interface of strontium zirconate with KTa$_x$Sb$_{1-x}$O$_3$ (x = 0.5), coherently strained to (001)-oriented KTa$_{0.5}$Sb$_{0.5}$O$_3$
functional: an ML model of a dielectric-dependent hybrid+SOC
remark: this method failed a lab check
valence band offset (first layer relative to the second layer): 0.2 eV